Rough figures, taken from calculations and perturbed at random

Task: estimate the approximate DFT-HSE06 result for a pair made of a substitutional O atom and a substitutional S atom in cubic C (No. 227) (remark: O_C–S_C(0) has rearranged away from the named sites).
Answer: pairing energy (energy released on pairing) for O_C⁰ + S_C⁰ → (O_C–S_C)⁰ 5.47 eV

Task: estimate the approximate DFT-r2SCAN result for Sb migration by the vacancy mechanism in AlAs (F-43m) (zinc-blende, on As's site, paired with a vacancy of As, charge +1) (remark: The lowest form's or the saddle's largest moves, in the smaller cell and then in HSE06, add up to over 0.8 Å, so HSE06's value is less sure).
Answer: three-dimensional migration energy 3.26 eV

Task: estimate the approximate DFT-HSE06 result for a pair made of a Ti dopant on an Al site and a Zn dopant on an Al site in α-Al2O3.
Answer: pairing energy (energy released on pairing) for Ti_Al⁺ + Zn_Al⁰ → (Ti_Al–Zn_Al)⁺ 0.03 eV

Task: estimate the approximate DFT-HSE06 result for a pair made of a Ca dopant on a Hf site and a W dopant on a Hf site in monoclinic HfO2 (remark: the host may rearrange around Ca_Hf(0)).
Answer: pairing energy (energy released on pairing) for neutral pair from neutral constituents 5.13 eV

Task: estimate the approximate DFT-HSE06 result for a pair made of a C dopant on a S site and an O dopant on a S site in tungstenite (WS2) (No. 194) (remark: C_S–O_S(-1) has its parts in two layers).
Answer: pairing energy (energy released on pairing) for Fermi level in the middle of the gap -0.06 eV

Q: What does approximate DFT-HSE06 give for a pair made of a C dopant on a Si site and a Ge dopant on a Si site in β-Si3N4?
A: The E(2-/-) - E_VBM is 3.95 eV.

Q: What does approximate DFT-HSE06 give for a pair made of a Zr dopant on a La site and the H interstitial in hexagonal La2O3 (No. 164)?
A: The E(2-/0) - E_VBM is 4.85 eV.

Q: What does approximate DFT-HSE06 give for a pair made of a S dopant on a N site and the Al vacancy in wurtzite AlN (No. 186) (remark: S_N–v_Al can rearrange into a lower defect; v_Al can rearrange into a lower defect)?
A: The pairing energy (energy released on pairing) for neutral pair from neutral constituents is 5.76 eV.

Task: estimate the approximate DFT-HSE06 result for a pair made of an Al dopant on a Ga site and a Sc dopant on a Ga site in wurtzite GaN.
Answer: pairing energy (energy released on pairing) for Al_Ga⁰ + Sc_Ga⁰ → (Al_Ga–Sc_Ga)⁰ -0.19 eV

Task: estimate the approximate DFT-HSE06 result for P on C's site next to interstitial O in 4H-SiC (P63mc) (remark: P_C–O_i(+1) is lower with its parts further apart).
Answer: pairing energy (energy released on pairing) for P_C⁺ + O_i⁰ → (P_C–O_i)⁺ -0.34 eV

Q: What does approximate DFT-HSE06 give for As on Si's site next to Zn on Si's site in diamond cubic Si (Fd-3m)?
A: The pairing energy (energy released on pairing) for neutral pair from neutral constituents is 1.5 eV.

Q: What does approximate DFT-HSE06 give for a pair made of an As antisite on the Ga site and the Ga vacancy in cubic GaAs (remark: As_Ga–v_Ga can rearrange into a lower defect; v_Ga can rearrange into a lower defect)?
A: The pairing energy (energy released on pairing) for As_Ga⁺ + V_Ga³⁻ → (As_Ga–V_Ga)²⁻ is 0.79 eV.

Q: What does approximate DFT-HSE06 give for a pair made of a C dopant on an O site and a Ta dopant on a Zr site in m-ZrO2 (remark: the host may rearrange around C_O(+4))?
A: The pairing energy (energy released on pairing) for C_O⁴⁺ + Ta_Zr⁺ → (C_O–Ta_Zr)⁵⁺ is -0.28 eV.

Task: estimate the approximate DFT-r2SCAN result for W hopping between interstitial positions in rutile SnO2 (No. 136) (q = +3, unpaired electrons: 1) (remark: r2SCAN's barrier changed by +0.36 eV from the smaller supercell to the larger, so it may not be converged in the cell's size; In r2SCAN, at the lowest form, a mostly filled level lies 0.40 eV above the host's conduction edge, so with that method's gap the defect may not hold this charge there).
Answer: migration energy in the (0 0 1) plane 1.08 eV

Task: estimate the approximate DFT-HSE06 result for Cu hopping between interstitial positions in bixbyite In2O3 (No. 206) (q = +2, unpaired electrons: 1).
Answer: three-dimensional migration energy 0.61 eV

Task: estimate the approximate DFT-HSE06 result for a pair made of a C dopant on an O site and a Mg dopant on a Si site in α-quartz SiO2 (No. 154) (remark: C_O–Mg_Si(-3) may not be converged).
Answer: E(3-/2-) - E_VBM 6.47 eV

Task: estimate the approximate DFT-HSE06 result for a pair made of a Si dopant on a Sc site and the Sc vacancy in cubic Sc2O3 (remark: the host may rearrange around Si_Sc–v_Sc(+2); the host may rearrange around Si_Sc–v_Sc(+1)).
Answer: E(+/2+) - E_VBM 0.61 eV

Task: estimate the approximate DFT-r2SCAN result for the O–vacancy pair moving on the C sublattice in rocksalt TiC (No. 225).
Answer: three-dimensional migration energy 3.21 eV

Q: What does approximate DFT-HSE06 give for a pair made of a Cd dopant on a Ga site and the P vacancy in cubic GaP (remark: v_P can rearrange into a lower defect)?
A: The pairing energy (energy released on pairing) for Cd_Ga⁻ + V_P⁺ → (Cd_Ga–V_P)⁰ is 1.15 eV.

Q: What does approximate DFT-HSE06 give for a pair made of a Ga dopant on a Mg site and the Mg vacancy in rocksalt MgO?
A: The E(+/2+) - E_VBM is 0.19 eV.

Q: What does approximate DFT-HSE06 give for a pair made of a Li dopant on a Ga site and a Si dopant on a Ga site in β-Ga2O3?
A: The E(0/+) - E_VBM is 0.87 eV.

Q: What does approximate DFT-r2SCAN give for H hopping between interstitial positions in hexagonal BN (No. 194) (q = -1)?
A: The migration energy in the (0 0 1) plane is 0.21 eV.

Task: estimate the approximate DFT-HSE06 result for an oxygen divacancy in monoclinic InGaZnO4 (No. 10) (ordered alloy) (remark: v_O–v_O(+4) may not be converged).
Answer: E_CBM - E(2+/4+) 1.34 eV